Machine-learning estimates for materials that may not exist:

ML-HSE06 hybrid DFT predicts that C$_{2}$H$_{6}$Br$_{3}$InSe (Pnma) has a predicted min. direct gap (incl. SOC) of 4.23 eV.
ML-r2SCAN meta-GGA predicts that ScZrRuNi (P4mm) has an elastic stiffness constant C$_{33}$ of 226 GPa.
ML-r2SCAN meta-GGA predicts that K$_{4}$Ca$_{8}$La$_{9}$Co$_{6}$Cu$_{6}$ (Pmm2) has an elastic stiffness constant C$_{33}$ of 36 GPa.
ML-r2SCAN+rVV10 gives BaAl$_{2}$S$_{4}$ (Pnma) a Θ$_{D}$ of 316 K.
ML-r2SCAN+rVV10 gives Pmn21 Cu2MgSiS4(010) on Fd-3m Si(111), fit 2 a minimum distance across the interface d$_{min}$ of 2.26 Å.
ML-HSE06 + SOC predicts that an InGaAs (In fraction 0.75)/aluminum arsenide heterostructure, (001) orientation, at the in-plane lattice constant of GaAs has a predicted E$_{g}$(In$_{0.75}$Ga$_{0.25}$As) of 0.477 eV.
ML-r2SCAN meta-GGA predicts that Ta9Ti2 (C2/m) has an average interband dielectric loss factor ε″ over the 800–2500 nm band of 39.9.
ML-r2SCAN with HSE06's shift gives amorphous Ag66Si20Zr14 oxide (remark: a learned potential made the glass; this method failed a lab check) an index of refraction at 633 nm of 2.082.